Output of a DFT surrogate for possibly hypothetical materials.

ML-r²SCAN shifted to the HSE06 gap run on Mg2Ti2S5Cl2 (space group P-4, no. 81) finished: birefringence at 589 nm = 0.7
ML-r²SCAN+rVV10 shifted to the HSE06 gap run on caesium tetrabromozincate (Cs2ZnBr4) (space group Pnma, no. 62) finished: birefringence at 589 nm = 0.017
ML-r²SCAN shifted to the HSE06 gap run on TlAgCaF6 (space group P4_2nm, no. 102) finished: birefringence at 589 nm = 0.04
ML-r²SCAN+rVV10 shifted to the HSE06 gap run on TeSe3 (space group Cmcm, no. 63) finished: birefringence at 589 nm = 1.5
ML-r²SCAN shifted to the HSE06 gap run on InMoN3 (space group Pmc2_1, no. 26) finished: birefringence at 589 nm = 0.5
ML-r²SCAN+rVV10 shifted to the HSE06 gap run on BeP2F12 (space group P1, no. 1) finished: birefringence at 589 nm = 0.005
ML-r²SCAN+rVV10 shifted to the HSE06 gap run on C11H10N2O2 (space group P21) finished: birefringence at 589 nm = 0.4
ML-r²SCAN shifted to the HSE06 gap run on Sr3OsO6 (space group P2_1/c, no. 14) finished: birefringence at 589 nm = 0.6
ML-r²SCAN+rVV10 shifted to the HSE06 gap run on Mg3SiPN5 (space group P21/c) finished: birefringence at 589 nm = 0.04
ML-r²SCAN+U shifted to the HSE06 gap run on TeTaF6 (space group P-1) finished: birefringence at 589 nm = 0.3
ML-r²SCAN+rVV10 shifted to the HSE06 gap run on Rb2Zn6O7 (space group Pnnm, no. 58) finished: birefringence at 589 nm = 0.03
ML-r²SCAN+rVV10 shifted to the HSE06 gap run on NaYBr6 (space group C2/m, no. 12) finished: birefringence at 589 nm = 0.8
ML-r²SCAN+rVV10 shifted to the HSE06 gap run on Cs2PtAs2S6 (space group P-3, no. 147) finished: birefringence at 589 nm = 0.8
ML-r²SCAN+rVV10 shifted to the HSE06 gap run on Ag3Sb3H6Se4S2 (space group I-4) finished: birefringence at 589 nm = 0.23
ML-r²SCAN shifted to the HSE06 gap run on ordered BaNa1.5Li1.5TlF8 (space group P2_1, no. 4) finished: birefringence at 589 nm = 0.013
ML-r²SCAN+rVV10 shifted to the HSE06 gap run on RbKTiSe2S (space group C2/m, no. 12) finished: birefringence at 589 nm = 0.5